Within ML-DFT (r2SCAN), a neutral O vacancy in AgNbO3 in R3c (O-rich) is found to have an E_form of 4.4 eV. A neutral missing Ga atom (v_Ga) in trigonal Ga4HfC4 in P3m1 (Ga-rich) was studied in ML-DFT (r2SCAN), where its E_form equals 1.8 eV.